# Properties predicted by machine learning for possibly hypothetical materials (not calculations)

RaMoO4 [P21/c], interstitial Mo, in the growth that favours it most by ML-r2SCAN with HSE06 band edges (remark: further charges may be stable) -> formation energy with Fermi level in mid gap 2.02 eV
RaMgSbF [P4/nmm] by ML-HSEsol -> static dielectric constant 13.6